Surrogate-model predictions

According to estimated r2SCAN+rVV10, a cubic LaAlO3(110)/zinc-blende AgI(110) junction has a work of separation of 0.47 J/m².
At the estimated r2SCAN+rVV10 level, a rhombohedral KErS2(10-14)/cubic ZnSe(110) junction shows a work of separation of 0.5 J/m².